Read every value below as a machine-learned estimate of what the stated method would give, not as a calculation or measurement. Some random noise has been added.

In the surrogate HSE06 description of a defect pair in monolayer WS2 with Sb on the S sublattice next to a single Sb atom replacing W, the binding energy (drop in energy from two distant neutral defects to one neutral pair) is 0.7 eV.
At the surrogate HSE06 level, the pair binding energy (energy of the isolated neutral defects minus that of the neutral pair) for the first-neighbour pair formed by one N atom in an interstitial position and a single C interstitial in cuprite Cu2O is 2.82 eV.
What does surrogate HSE06 give for the pair binding energy (neutral charge states, negative if unbound) of F at an interstitial site and a single B interstitial side by side in hafnon, HfSiO4? 6.5 eV.
The pair binding energy (neutral charge states, negative if unbound) for substitutional Sb on the O site with Li at an interstitial site as its nearest neighbour in HfZrO4 (Pc), according to surrogate HSE06, is about 2.2 eV.
The surrogate HSE06 value of the binding energy (separated minus paired, all defects neutral) for a single W interstitial paired with one Hf atom in an interstitial position at nearest-neighbour distance in zinc-blende BAs is about 1.5 eV.
The table lists the surrogate HSE06 pair binding energy for monolayer WSe2 with Pd on the W sublattice sitting right next to a single Cu adatom (remark: all defects neutral) as 2.4 eV.
If you need the defect-pair binding energy for a single Cl atom replacing S immediately neighbouring one P atom in place of a host Zn atom in ZnS (F-43m) (remark: all defects neutral), surrogate HSE06 gives 1.6 eV.
When Fe substituting for Zr with Cr substituting for Zr as its nearest neighbour in Hf0.5Zr0.5O2 in hafnia's polar orthorhombic form, with Hf and Zr in alternate (001) planes is treated with surrogate HSE06, the neutral binding energy (referenced to the two isolated neutral defects, positive if pairing is favoured) is 1.45 eV.
[surrogate HSE06] The pair binding energy (energy of the isolated neutral defects minus that of the neutral pair) for the first-neighbour pair formed by substitutional Sc on the Te site and a single Cl adatom in monolayer MoTe2 is about 3.0 eV.
Surrogate HSE06 | vanadium occupying one W site as a nearest neighbour of one Cr atom adsorbed on the sheet in monolayer WSe2 | neutral-pair binding energy | about 2.5 eV
In surrogate HSE06, the pairing energy (isolated neutral defects minus neutral pair, positive if bound) associated with the Zr interstitial adjacent to an extra Mo atom between lattice sites in bulk 2H-WS2 is about 1.4 eV.
Surrogate HSE06 predicts the neutral-pair binding energy for one O atom in an interstitial position and Se on the O sublattice on neighbouring sites in rutile GeO2 to be about 2.0 eV.
Q: What is the surrogate HSE06 binding energy for C substituting for S adjacent to a single Pd adatom in monolayer MoS2 (remark: all defects neutral)? A: about 2.31 eV.
